Estimates, from a fitted model

Meanwhile, the ML-estimated band gap of Sb0.2Si0.8 is 0.41 electronvolts.

Meanwhile, the ML-estimated hardness of A15 V3Co is 9.5 GPa.

Meanwhile, the ML-estimated bulk modulus K of Cs6Ca3CoF15 is 31 GPa.

Meanwhile, the ML-estimated smallest direct gap of CdSeO4 is 4.5 eV.